Surrogate-model predictions

[ML-estimated HSE06] 2H-tungsten(IV) selenide, Nb_W–Cd_W center: pairing energy for EF at midgap (positive = bound) = -0.28 eV
[ML-HSE06] hexagonal La2O3 [P-3m1], Fe on La's site next to a vacancy of La (remark: shallow levels aren't counted): transition level ε(-/3-) measured from the VBM = 1.69 eV
[surrogate HSE06] monoclinic hafnium dioxide [P2_1/c], V_Hf–Y_Hf center (remark: shallow levels aren't counted): transition level ε(0/-) measured from the VBM = 1.11 eV
[ML-HSE06] wurtzite GaN [P63mc], C on N's site next to Zr on Ga's site: pairing energy for C_N⁻ + Zr_Ga⁺ ⇌ (C_N–Zr_Ga)⁰ (positive = bound) = 0.5 eV
[surrogate HSE06] ZnTe [F-43m], C on Zn's site next to Zr on Zn's site (remark: shallow levels aren't counted): transition level ε(0/-) measured from the VBM = 1.96 eV
[ML-predicted HSE06] zinc-blende GaAs [F-43m], C on Ga's site next to Ge on Ga's site: pairing energy for C_Ga⁻ + Ge_Ga⁺ ⇌ (C_Ga–Ge_Ga)⁰ (positive = bound) = 0.42 eV
[ML-estimated HSE06] HfZrO4 [Pc], Ba on Zr's site next to interstitial C, an ordered alloy: pairing energy for Ba_Zr²⁻ + C_i²⁻ ⇌ (Ba_Zr–C_i)⁴⁻ (positive = bound) = -0.03 eV
[surrogate HSE06] alpha-aluminium oxide, Cl_i–Sr_Al center: pairing energy for Sr_Al⁻ + Cl_i⁻ ⇌ (Sr_Al–Cl_i)²⁻ (positive = bound) = 0.34 eV
[surrogate HSE06] β-trisilicon tetranitride [P6_3/m], Y_Si–Li_Si center (remark: shallow levels aren't counted): transition level ε(+/0) measured from the VBM = 0.45 eV
[ML-HSE06] Si2N2O [Cmc21], Zn on Si's site next to interstitial Li: pairing energy for Zn_Si²⁻ + Li_i⁺ ⇌ (Zn_Si–Li_i)⁻ (positive = bound) = 2.18 eV
[ML-HSE06] alpha-quartz silicon dioxide [P3_221], K_i–K_i center: pairing energy for EF at midgap (positive = bound) = -0.95 eV
[ML-HSE06] β-Ga2O3 [C2/m], Hf on Ga's site next to P on O's site: pairing energy for EF at midgap (positive = bound) = -0.65 eV
[ML-HSE06] h-BN [P63/mmc], C on B's site next to interstitial Fe: pairing energy for C_B⁻ + Fe_i⁰ ⇌ (C_B–Fe_i)⁻ (positive = bound) = 2.33 eV
[ML-HSE06] c-elemental silicon, complex of a vanadium interstitial defect and a substitutional carbon impurity (remark: shallow levels aren't counted): transition level ε(+/0) measured from the VBM = 0.79 eV
[ML-HSE06] m-zirconium oxide, Li_i–Li_Zr center: pairing energy for Li_Zr⁻ + Li_i⁺ ⇌ (Li_Zr–Li_i)⁰ (positive = bound) = 1.15 eV
[ML-HSE06] CaF2 [Fm-3m], Be on Ca's site next to O on F's site: pairing energy for Be_Ca⁰ + O_F⁻ ⇌ (Be_Ca–O_F)⁻ (positive = bound) = 0.76 eV